# Values estimated by a neural network for possibly hypothetical materials (not calculations)

ML-DFT-r2SCAN gives tetragonal Ir₂MnNb (#123) a log moment slope with log volume of 1.02. ML-DFT-r2SCAN gives Hf16Co3Pd4O9 (Pc) a log moment slope with log volume of 3.31. ML-DFT-r2SCAN predicts that NiRh8Zn2 (C2/m) has a log moment slope with log volume of 3.23. ML-r2SCAN+U gives triclinic Nb₂FeBa₃S₉ (#2) a log moment slope with log volume of 0.13. ML-DFT-r2SCAN predicts that hexagonal Zr₃Ru₇Er₂ (#191) (remark: 4f moments left out) has a log moment slope with log volume of 6.20. ML-DFT-r2SCAN predicts that hexagonal CuTa₂P₃ (#194) has a log moment slope with log volume of 3.30. ML-DFT-r2SCAN gives cubic NiRh₂Si (#229) a log moment slope with log volume of 1.10. ML-DFT-r2SCAN predicts that rhombohedral Cr₈Zr₃Hf (#160) has a log moment slope with log volume of 5.06.